## Ca12Cl7O8F (space group #38)
ML-r2SCAN+rVV10 shifted to the HSE06 gap results
estimated absorption edge offset above Eg: 0.445 eV

## RbTl3Br8 (space group #12)
ML-r2SCAN+rVV10 shifted to the HSE06 gap results
estimated absorption edge offset above Eg: 0.142 eV

## NaCaP3O9 (space group P-6c2)
ML-r2SCAN shifted to the HSE06 gap results
estimated absorption edge offset above Eg: 1.027 eV

## CsSr2Pu3Tl2N4O18 (space group #2)
ML-r2SCAN shifted to the HSE06 gap results
estimated absorption edge offset above Eg: 0.083 eV

## Sr3Ca2O5 (space group P21/m)
ML-r2SCAN shifted to the HSE06 gap results
estimated absorption edge offset above Eg: 0.194 eV

## KCrZrS4 (space group #6)
ML-r2SCAN+rVV10 shifted to the HSE06 gap results
estimated absorption edge offset above Eg: 0.170 eV

## Ho2O2(SeO4) (space group C2/c)
ML-r2SCAN shifted to the HSE06 gap results
remark: 4f levels left out
estimated absorption edge offset above Eg: 0.229 eV

## MnZr(PO4)2 (space group #15)
ML-r2SCAN shifted to the HSE06 gap + SOC results
estimated absorption edge offset above Eg: 0.073 eV

## Sr2N2F (space group #15)
ML-r2SCAN shifted to the HSE06 gap results
estimated absorption edge offset above Eg: 0.133 eV

## Cs2As2Br2ClF11 (space group P-1)
ML-r2SCAN shifted to the HSE06 gap results
estimated absorption edge offset above Eg: 0.137 eV

## ordered Ba0.5Sr0.5WO4 (space group #119)
ML-r2SCAN shifted to the HSE06 gap results
estimated absorption edge offset above Eg: 0.220 eV

## Mg2ReF6 (space group #12)
ML-r2SCAN+U+rVV10 shifted to the HSE06 gap results
estimated absorption edge offset above Eg: 0.508 eV

## C10K12N2O2Se (space group #2)
ML-r2SCAN+rVV10 shifted to the HSE06 gap results
estimated absorption edge offset above Eg: 0.102 eV

## La2HfTl2S5O16 (space group #2)
ML-r2SCAN+rVV10 shifted to the HSE06 gap results
estimated absorption edge offset above Eg: 0.067 eV

## ordered NaLuMg0.5Zn0.5Se3 (space group #2)
ML-r2SCAN+rVV10 shifted to the HSE06 gap results
estimated absorption edge offset above Eg: 0.467 eV

## NaYbTiO4 (space group #62)
ML-r2SCAN shifted to the HSE06 gap results
estimated absorption edge offset above Eg: 0.067 eV

## MnHf(PO4)2 (space group #119)
ML-r2SCAN+U shifted to the HSE06 gap results
estimated absorption edge offset above Eg: 0.296 eV

## Pb3(VO4)2 (space group #166)
ML-r2SCAN+rVV10 shifted to the HSE06 gap results
estimated absorption edge offset above Eg: 0.135 eV

## CsC4O3N2H4La (space group P-1)
ML-r2SCAN shifted to the HSE06 gap results
estimated absorption edge offset above Eg: 0.106 eV

## Ca4YbDyTa2Se6O6 (space group Pc)
ML-r2SCAN shifted to the HSE06 gap results
remark: 4f levels left out
estimated absorption edge offset above Eg: 0.080 eV

## C13H9Cu2BrN4 (space group Cmcm)
ML-r2SCAN+rVV10 shifted to the HSE06 gap results
estimated absorption edge offset above Eg: 0.076 eV

## Rb2Mg2NpPaO10 (space group #225)
ML-r2SCAN shifted to the HSE06 gap results
estimated absorption edge offset above Eg: 0.269 eV

## NbV4Fe3H12N2O20 (space group #2)
ML-r2SCAN+U shifted to the HSE06 gap results
estimated absorption edge offset above Eg: 0.063 eV

## Te3S (space group #146)
ML-r2SCAN shifted to the HSE06 gap results
estimated absorption edge offset above Eg: 0.190 eV

## C15H21N2B (space group #2)
ML-r2SCAN+rVV10 shifted to the HSE06 gap results
estimated absorption edge offset above Eg: 0.041 eV

## ordered AgBSe1.5S0.5 (space group #148)
ML-r2SCAN shifted to the HSE06 gap results
estimated absorption edge offset above Eg: 0.288 eV

## In3GaO6 (space group R3)
ML-r2SCAN shifted to the HSE06 gap + SOC results
estimated absorption edge offset above Eg: 0.345 eV

## K2In2(Te4O10)(TeO3)2 (space group #2)
ML-r2SCAN shifted to the HSE06 gap results
estimated absorption edge offset above Eg: 0.089 eV

## Ag5YSe4 (space group Immm)
ML-r2SCAN shifted to the HSE06 gap results
estimated absorption edge offset above Eg: 0.111 eV

## Mg2TaPd3Bi3 (space group Cc)
ML-r2SCAN shifted to the HSE06 gap results
estimated absorption edge offset above Eg: 0.204 eV

## Na6ScGaSi4O14 (space group I-4)
ML-r2SCAN shifted to the HSE06 gap results
estimated absorption edge offset above Eg: 0.606 eV

## Cs2KCeCl6 (space group Fm-3m)
ML-r2SCAN+U+rVV10 shifted to the HSE06 gap results
estimated absorption edge offset above Eg: 1.837 eV